1. amorphous Si66Ge22B12 oxide: ML-r2SCAN (remark: a learned potential made the glass) static k value 4.09
2. amorphous 90.7HfO₂·6Y₂O₃·3.3La₂O₃: ML-r2SCAN (remark: a learned potential made the glass) static k value 19.6
3. a-Ti₀.₄₆Hf₀.₂₈Te₀.₂₆O₀.₈N₀.₈: ML-r2SCAN (remark: a learned potential made the glass) static k value 28.4
4. a-Zr₀.₆₁Hf₀.₃₉O₁.₄₀₅N₀.₃₉₆: ML-r2SCAN (remark: a learned potential made the glass) static k value 25.1
5. a-Al₂₁Te₇₉: ML-r2SCAN (remark: a learned potential made the glass) static k value 22.4
6. amorphous 81.7SiO₂·18.3P₂O₅: ML-r2SCAN (remark: a learned potential made the glass) static k value 4.14
7. amorphous 68.4HfO₂·31.6In₂O₃: ML-r2SCAN (remark: a learned potential made the glass) static k value 18.0
8. a-Si₀.₅₆Ca₀.₄₄O₀.₇N₀.₅₇₃: ML-r2SCAN (remark: a learned potential made the glass) static k value 10.8